Estimates, from a fitted model

# ML-estimated volume per atom [Å³]; ML-estimated Debye temperature Θ_D [kelvin]; ML-estimated thermal conductivity [W m⁻¹ K⁻¹]; ML-estimated heat of formation [eV/atom]
VP₁.₉₂As₀.₀₈O₇ = 12.28, 480, 3.21, -2.41
K₂Al₂As₃ = 26.5, 250, 2.40, -0.70
Sc2Pb0.95Ge0.05S4 (space group Pnma) = 21.6, 300, 1.37, -1.69
Na₃SeF = 18.47, 360, 2.56, -1.92
Ba₂SmCu₃O₆ = 14.84, 340, 3.01, -2.17
H₈AlC₂O₂N₄Cl = 10.63, 350, 1.73, -0.71
CsFe3H6Se2O14 = 11.58, 360, 2.54, -1.28
CsSrFe3F12 = 15.11, 310, 1.79, -2.93
CuSb₆H₆Ce₂S₁₀P (space group P2₁/c, #14) = 20.8, 210, 1.05, -0.57
KNb₃ZnO₉ = 14.26, 380, 1.55, -2.66
Ho₂CoH₂INF₃ = 15.17, 230, 1.91, -2.24
Ba(GePd)₂ = 21.6, 230, 13.0, -0.73
EuNiMo₂O₈ = 14.30, 350, 3.03, -2.28
Mg3Ta = 20.4, 330, 28.7, 0.09
Sr2YTlCu2O7 = 13.44, 380, 2.63, -2.16
Cu₃PbSeO₇ = 13.19, 300, 1.63, -0.93
Na₄CdTeO₆ = 12.27, 410, 2.03, -1.72
Cs₂Rb₅Sn₂AsO₈ = 22.4, 210, 0.72, -1.78
Na₆PSN₃ = 15.61, 420, 2.45, -0.68
K₃Li₃Ti₂F₁₂ = 13.77, 380, 1.53, -3.38
Sm2In3Si2 = 23.0, 270, 14.8, -0.57
H₃Hf₆SeSN₂Cl = 14.03, 340, 16.0, -1.38
La3Ga2I2 = 31.5, 190, 1.35, -1.15
Ga₃Te₄ = 30.9, 190, 1.70, -0.58
CsIrCuS₃ (space group Cmcm, #63) = 23.0, 200, 1.20, -0.70
SrZn₂Si₂H₂O₈ = 11.96, 410, 1.83, -2.47
Cs₃Al₄AgO₈ = 17.50, 310, 1.44, -2.70
Ca₂Hg₃H₂I₂N₃ = 20.8, 160, 1.14, -0.45
CsBaAsS₃ = 31.6, 170, 0.65, -1.38
BiSiS₀.₀₆Se₂.₉₄ (space group R-3, #148) = 26.8, 190, 0.95, -0.44
RbHfCuS₃ = 22.2, 230, 1.05, -1.46
Tl₂RuAu = 20.6, 150, 12.7, 0.15